Estimated by a model fitted to DFT

## HfO2 (Pca21), La_Hf substitution paired with a W_Hf substitution
ML-HSE06 results
remark: shallow levels aren't counted
energy of the +1/0 transition above the valence band top: 3.2 eV